Surrogate-model predictions

Formula, Functional, Remark, Interfacial work of separation [J m-2]
HfMo2 (110)/Mo2GaC (0001) interface, ML-predicted r2SCAN+rVV10, -, 5.13
Fm-3m ThP(100) on Pm-3m CoAl(100), ML-predicted r2SCAN+rVV10, -, 4.52
K(110) on TeO2(101) (paratellurite structure), ML-predicted r2SCAN+rVV10, this method failed a lab check: a work of adhesion's change between two substrates, 1.05
MoB (001)/ZnSiAs2 (110) interface, ML-predicted r2SCAN+rVV10, this method failed a lab check: work of separation, 1.89
Cmcm Ta3N5(001) on P21 Te2O5(001), ML-predicted r2SCAN+rVV10, -, 1.29
Pd2Ge (11-21)/Hf2Te (001) interface, ML-predicted r2SCAN+rVV10, -, 1.84
AlB2-type YSi2 (10-10)/Rb2SnCl6 (110) interface, ML-predicted r2SCAN+rVV10, this method failed a lab check: work of separation, 0.28
ZrS3 (001)/Cs2TeCl6 (110) interface, ML-predicted r2SCAN+rVV10, -, 0.16
Ta3Al2C (100)/YSb (100) interface, ML-predicted r2SCAN+rVV10, -, 2.13
Cd (0001)/CrB-type YSi (111), ML-predicted r2SCAN+rVV10, "this method has passed no lab check, and failed one on pairs that react", 1.33
LiPd (10-11)/ZnAl2O4 (111) interface, ML-predicted r2SCAN+rVV10, this method failed a lab check: work of separation, 3.22
VTc (110)/CaSe (100) interface, ML-predicted r2SCAN+rVV10, this method failed a lab check: work of separation, 1.31
Cs2HgO2 (001)/ZnTe (100) interface, ML-predicted r2SCAN+rVV10, -, 0.46
Au (100)/Nb2C (100) interface, ML-predicted r2SCAN+rVV10, -, 3.4
Rh2O3 (001)/SrBi2O4 (100) interface, ML-predicted r2SCAN+rVV10, -, 0.77
Fm-3m SrF2(110) on Fm-3m NaBr(110), ML-predicted r2SCAN+rVV10, -, 0.64
NiS (10-11)/Nb5Si3 (101) interface, ML-predicted r2SCAN+rVV10, -, 3.19
Zr2Se (010)/HoNiSb (110) interface, ML-predicted r2SCAN+rVV10, this method failed a lab check: work of separation, 2.14
NbSe2 (0001)/InAs (110) interface, ML-predicted r2SCAN+rVV10, this method failed a lab check: work of separation, 0.38
R-3 Mo3Te4(10-11) on Pm-3n V3Sn(100), ML-predicted r2SCAN+rVV10, -, 2.15
Pnnm CuSe2(010) on Fm-3m K2S(110), ML-predicted r2SCAN+rVV10, this method failed a lab check: work of separation, 0.61
Ca (001)/Hf-ended orthorhombic perovskite-type SrHfO3 (010), ML-predicted r2SCAN+rVV10, this method failed a lab check: a work of adhesion's change between two substrates, 1.08
Nb5Te4 (100)/Ti3Ge (110) interface, ML-predicted r2SCAN+rVV10, -, 1.3
CdZnTe2 (100) [zincblende (110)]/SiGe (110) interface, ML-predicted r2SCAN+rVV10, -, 1.12